Surrogate-model predictions

* zinc-blende InP, interstitial Y atoms [+3]: ML-estimated HSE06 kinetic barrier to long-range diffusion 1.71 eV
* tetragonal rutile SnO2, nearest-neighbor pair of a V_Sn vacancy and a manganese atom occupying a tin site: ML-predicted HSE06 (remark: shallow levels aren't counted) E(+2/+1) − E_VBM 0.68 eV
* HfZrO4 (space group Pc), extra Fe atom between lattice sites as a nearest neighbour of Mg occupying one Hf site, an ordered alloy: estimated HSE06 pair binding energy for a Fermi level at mid-gap 1.21 eV
* α-quartz SiO2, Mg at a site normally held by Si next to Sc occupying one Si site: ML-estimated HSE06 binding energy for Mg_Si(-2) + Sc_Si(-1) → Mg_Si–Sc_Si(-3) -1.95 eV
* BN (space group F-43m), nearest-neighbor pair of S replacing a N atom and a Li atom occupying a B site: ML-predicted HSE06 binding energy (attraction positive) for Li_B(0) + S_N(+1) → Li_B–S_N(+1) 1.37 eV
* monoclinic HfO2 (space group P21/c), B_Hf-Lu_Hf pair: ML-predicted HSE06 binding energy at E_F = mid-gap 0.16 eV
* MgO (space group Fm-3m), P substituting for O and a single O atom replacing Mg side by side: surrogate HSE06 reaction energy gain for O_Mg(+2) + P_O(+1) → O_Mg–P_O(+3) 2.62 eV
* β-Si3N4, Ag_Si-Ga_Si complex: ML-HSE06 fixed-charge binding energy for Ag_Si(-1) + Ga_Si(-1) → Ag_Si–Ga_Si(-2) -0.3 eV